# Machine-learning estimates for real and hypothetical materials (not calculations)

According to ML-DFT-r2SCAN, Ba1 Mg3 Ni1 in P2_1/m, No. 11 has a unscreened plasma energy of free electrons of 3.20 eV.

According to ML-r²SCAN+rVV10 and HSE06, K6 Ni1 Se4 in P6_3mc, No. 186 has a largest thickness coupling k2 of 8.57 %.

At the ML-r²SCAN+rVV10 level, O12 Pb2 S1 Se2 in R-3, No. 148 shows a vibrational free energy (1000 K) of -232 meV/atom.

According to ML-DFT-r2SCAN, Ta2Mn3Ge in P63/mmc has a mean sound speed of 3.53 km/s.

According to ML-DFT-r2SCAN, As2 O41 Pb8 V7 Y7 in P1, No. 1 has an elastic constant (C13) of 60 GPa.

At the ML-r²SCAN shifted to the HSE06 gap level, Ce1 N3 P1 in Cmcm, No. 63 shows a refractive index at 589 nm (along c) of 3.10.

According to ML-r²SCAN, against HSE06's band edges, Ge(As) in gallium arsenide in F-43m, No. 216 has a defect's deepest level, from the nearer band edge of 0.189 eV.

According to ML-r²SCAN+rVV10, Ag1 Au1 Te1 in C2/m, No. 12 has a formation energy with spin-orbit coupling of -0.01 eV/atom.